Estimated by a model fitted to DFT

TiO(20-1)/Zr2InN(0001) by ML-r2SCAN+rVV10 => work of separation 2.79 J/m²
ZnV2O6(10-1)/RuSi(110) by ML-r2SCAN+rVV10 => work of separation 1.4 J/m²
Pb(100)/TiAl(001) by ML-r2SCAN+rVV10 => work of separation 2.44 J/m²
YAg(111)/Ag(111) by ML-r2SCAN+rVV10 => work of separation 2.18 J/m²
Ba2Nb5O9(001)/orthorhombic SrZrO3(010) by ML-r2SCAN+rVV10 (remark: this method failed a lab check: work of separation) => work of separation 2.56 J/m²
Cu(111)/TaO2(101) by ML-r2SCAN+rVV10 => work of separation 1.85 J/m²
Pm-3m TbHg(111) on P63/mmc Hf3Al3C5(0001) by ML-r2SCAN+rVV10 => work of separation 2.49 J/m²
NiSb2(010)/LuS(100) by ML-r2SCAN+rVV10 => work of separation 1.36 J/m²